Predictions of a model fitted to DFT

compound	symmetry	case	theory	remark	result
ZnCu2GeTe4	I-4	N(Te) defect, under the most favorable growth conditions for the defect	ML-r2SCAN+rVV10 with HSE06 band edges	further charges may be stable	energy of defect formation with the Fermi level at the gap centre 2.6 eV
Zn3Sb2P4	Pc	P(i) defect, under the most favorable growth conditions for the defect	ML-r2SCAN with HSE06 band edges	further charges may be stable	energy of defect formation with the Fermi level at the gap centre 2.1 eV
Mg3O2S	Cc	Al(Mg) defect	an ML model of the study of a defect (r2SCAN+rVV10, against HSE06's band edges)	further charges may be stable	defect formation energy (DFE) with E_F at the center of the band gap, under defect-favoring growth conditions -0.6 eV
orthorhombic lead zirconium oxide	-	Sn(Pb) defect	an ML model of the study of a defect (r2SCAN, against HSE06's band edges)	further charges may be stable	defect formation energy (DFE) with E_F at the center of the band gap, under defect-favoring growth conditions 1.0 eV
strontium gallium aluminum selenide (Sr2GaAlSe5)	Cmc21	I(Se) defect, under the most favorable growth conditions for the defect	ML-r2SCAN+rVV10 with HSE06 band edges	further charges may be stable	energy of defect formation with the Fermi level at the gap centre 0.9 eV
orthorhombic scandium tungstate	-	W(Sc) defect, under the most favorable growth conditions for the defect	ML-r2SCAN with HSE06 band edges	further charges may be stable	energy of defect formation with the Fermi level at the gap centre 0.9 eV
Sr5Sb2O2	Ima2	Mn(Sr) defect	an ML model of the study of a defect (r2SCAN+rVV10, against HSE06's band edges, with one trapped carrier's self-interaction removed)	further charges may be stable	defect formation energy (DFE) with E_F at the center of the band gap, under defect-favoring growth conditions 1.3 eV
calcium tin arsenide (Ca5Sn2As6)	Pbam	Th(Ca) defect, under the most favorable growth conditions for the defect	ML-r2SCAN+rVV10 with HSE06 band edges	further charges may be stable	energy of defect formation with the Fermi level at the gap centre 0.8 eV